Estimated by a model fitted to DFT

Within ML-estimated DFT-HSE06, the Br(Si)–B(Si) pair in diamond cubic Si is found to have a pairing energy for B(Si)^-1 + Br(Si)^+1 ⇌ (B(Si)–Br(Si))^0 (positive = bound) of 0.68 eV.
Al on Si's site next to Hf on Si's site in ZrSiO4 (I41/amd) was studied in ML-estimated DFT-HSE06, where its pairing energy for Al(Si)^+1 + Hf(Si)^+1 ⇌ (Al(Si)–Hf(Si))^+2 (positive = bound) equals 0.11 eV.
Within ML-predicted DFT-r2SCAN, Pt(i) migration in ordered crystalline InGaZnO4 (q = +1) is found to have a migration barrier of 1.16 eV.
Within surrogate DFT-HSE06, the Sn(C)–P(Si) pair in 4H-SiC is found to have a pairing energy for neutral defects (positive = bound) of 0.54 eV.
The Cd–vacancy pair moving on the Ga sublattice in zinc-blende GaSb (q = -4) was studied in ML-DFT-r2SCAN, where its migration barrier equals 1.98 eV.
I on S's site next to interstitial Cl in zinc-blende ZnS (F-43m) was studied in ML-predicted DFT-HSE06 (remark: shallow levels aren't counted), where its charge-state transition level (+2/0) referenced to the VBM equals 0.59 eV.
Within ML-estimated DFT-r2SCAN, Ge migration by the interstitial mechanism in BN (F-43m) (zinc-blende, charge 0) is found to have a migration barrier of 1.82 eV.
The Sr(Hf)–Be(Hf) pair in Hf1 O2 (Pca2_1) was studied in ML-DFT-HSE06 (remark: shallow levels aren't counted), where its charge-state transition level (0/−2) referenced to the VBM equals 1.4 eV.
The C(i)–S(O) pair in C-type Y2O3 was studied in ML-DFT-HSE06, where its pairing energy for S(O)^+2 + C(i)^+4 ⇌ (S(O)–C(i))^+6 (positive = bound) equals -1.41 eV.
Mg on Sn's site next to interstitial Ni in rutile SnO2 (P42/mnm) was studied in surrogate DFT-HSE06 (remark: shallow levels aren't counted), where its charge-state transition level (+2/+1) referenced to the VBM equals 0.34 eV.
The Cl(i)–v(La) pair in hexagonal La2O3 was studied in ML-DFT-HSE06, where its pairing energy for Fermi level in the middle of the gap (positive = bound) equals 1.67 eV.
Within surrogate DFT-HSE06, the Sn(Al)–Li(Al) pair in alpha-Al2O3 is found to have a pairing energy for Li(Al)^+1 + Sn(Al)^+1 ⇌ (Li(Al)–Sn(Al))^+2 (positive = bound) of 0.02 eV.
Within estimated DFT-HSE06, C on O's site next to Ga on Mg's site in MgO (Fm-3m) (remark: shallow levels aren't counted) is found to have a charge-state transition level (+3/+1) referenced to the VBM of 1.8 eV.
Within ML-DFT-HSE06, the Cu(i)–P(N) pair in hexagonal GaN is found to have a pairing energy for P(N)^0 + Cu(i)^-1 ⇌ (P(N)–Cu(i))^-1 (positive = bound) of 0.49 eV.
Sn on Zr's site next to interstitial F in monoclinic ZrO2 (P21/c) was studied in ML-estimated DFT-HSE06, where its pairing energy for Fermi level at the host's own trapped hole's level (positive = bound) equals -0.03 eV.
Within ML-DFT-HSE06, the Ti(Si)–Cd(Si) pair in zircon-type HfSiO4 is found to have a pairing energy for Cd(Si)^+1 + Ti(Si)^0 ⇌ (Cd(Si)–Ti(Si))^+1 (positive = bound) of 0.29 eV.
Within ML-predicted DFT-HSE06, the v(As)–O(As) pair in cubic AlAs is found to have a pairing energy for neutral defects (positive = bound) of 1.35 eV.
The Mg(Mo)–Cl(S) pair in 2H-MoS2 (P6_3/mmc) was studied in ML-estimated DFT-HSE06, where its pairing energy for Cl(S)^+1 + Mg(Mo)^-2 ⇌ (Cl(S)–Mg(Mo))^-1 (positive = bound) equals 1.69 eV.
The C(Ga)–Al(Ga) pair in beta-Ga2O3 (C2/m) was studied in ML-predicted DFT-HSE06 (remark: shallow levels aren't counted), where its charge-state transition level (+2/+1) under the CBM equals 3.74 eV.
Within ML-DFT-r2SCAN, the Ga–vacancy pair moving on the N sublattice in wurtzite AlN (q = -1) is found to have a migration barrier of 4.64 eV.
Within ML-estimated DFT-HSE06, F on O's site next to interstitial Co in wurtzite BeO (P63mc) (remark: shallow levels aren't counted) is found to have a charge-state transition level (+4/+3) referenced to the VBM of 0.22 eV.
Within ML-predicted DFT-HSE06, the O(i)–N(i) pair in diamond-cubic Ge is found to have a pairing energy for N(i)^+1 + O(i)^0 ⇌ (N(i)–O(i))^+1 (positive = bound) of 1.35 eV.
Within ML-predicted DFT-r2SCAN, Mo(i) migration in rutile TiO2 (q = +6) is found to have a migration barrier of 1.31 eV.
I(i) migration in β-Si3N4 (q = -1) was studied in ML-estimated DFT-r2SCAN, where its migration barrier equals 0.08 eV.
The F(i)–Ca(In) pair in bixbyite In2O3 was studied in ML-predicted DFT-HSE06, where its pairing energy for Ca(In)^-1 + F(i)^0 ⇌ (Ca(In)–F(i))^-1 (positive = bound) equals 0.55 eV.
Within surrogate DFT-HSE06, Al on Ga's site next to Si on As's site in zinc-blende GaAs (F-43m) (remark: shallow levels aren't counted) is found to have an acceptor ionization energy (0/−1) of 0.01 eV.
The Be(i)–N(O) pair in N2 O1 Si2 (Cmc2_1) was studied in surrogate DFT-HSE06, where its pairing energy for Fermi level at the conduction band minimum (positive = bound) equals 0.27 eV.
Within ML-predicted DFT-HSE06, the Mo(In)–Mg(In) pair in zinc-blende InP is found to have a pairing energy for Mg(In)^-1 + Mo(In)^+3 ⇌ (Mg(In)–Mo(In))^+2 (positive = bound) of 0.71 eV.